These calculated values have been blurred a little, so none is exact

When the Ge_In-Zr_In complex in bixbyite In2O3 is calculated with approximate HSE06, the neutral-state association energy is -0.53 eV.
When the Be-on-Al substitution adjacent to the Ti_Al substitutional defect in wurtzite AlN is calculated with approximate HSE06, the binding energy of the pair in charge state 0 is 0.96 eV.
We ran approximate HSE06 on Cl on Te's site next to a vacancy of Te in zinc-blende CdTe (remark: the host may rearrange around Cl_Te–v_Te(+1); the host may rearrange around Cl_Te–v_Te(-1)) and found that its depth of the +1/-1 level below the CBM is 0.61 eV.
When interstitial Mn diffusion in InGaZnO4 (P2/m) (ordered crystalline, charge +2, unpaired electrons: 5) is calculated with approximate r2SCAN (remark: In r2SCAN a form with the displaced host atom further from the guest, or the host further rearranged, lies up to 0.4 eV below the lowest compact form), the activation energy for migration (along [0 1 0]) is 0.6 eV.
When C at a site normally held by N immediately neighbouring N substituting for O in orthorhombic Si2N2O is calculated with approximate HSE06, the binding energy (positive if they attract) (C_N(0) + N_O(+1) → C_N–N_O(+1)) is 1.32 eV.
When a complex of zirconium in place of one lanthanum atom and a vacancy on the lanthanum site in A-type La2O3 is calculated with approximate HSE06, the ε(-2/-3) above the valence band maximum is 5.19 eV.
We ran approximate HSE06 on the Be_Ga-Hf_Ga complex in beta-Ga2O3 (C2/m) and found that its binding energy with pair and constituents neutral is 3.89 eV.
We ran approximate HSE06 on a vacancy left by a missing S atom and a single S vacancy side by side in bulk 2H-MoS2 (remark: v_S–v_S(-3) has its parts in two layers; v_S–v_S(-4) has its parts in two layers; v_S–v_S(-4) may not be converged; at or just beyond a band edge in HSE06) and found that its -3/-4 ionization level above the VBM is 1.27 eV.
When S_int, q = -2 in ZnTe (F-43m) (zinc-blende) is calculated with approximate HSE06, the migration barrier (in all three dimensions) is 0.49 eV.
When a nearest-neighbor pair of a F atom at an interstitial site and substitutional As on the N sublattice in wurtzite GaN is calculated with approximate HSE06 (remark: As_N–F_i can rearrange into a lower defect; F_i can rearrange into a lower defect), the binding energy of the neutral pair is 0.8 eV.
When C in place of one O atom paired with a vacancy on the O site in HfZrO4 (Pc) (an ordered alloy) is calculated with approximate HSE06, the energy of the 0/-2 transition above the valence band top is 3.96 eV.
We ran approximate HSE06 on sulfur in place of one silicon atom paired with a carbon interstitial in diamond cubic Si (Fd-3m) (remark: S_Si–C_i(0) can rearrange into a lower defect; S_Si–C_i(0) has rearranged away from the named sites; S_Si–C_i can rearrange into a lower defect) and found that its binding energy, neutral complex from neutral partners is 2.54 eV.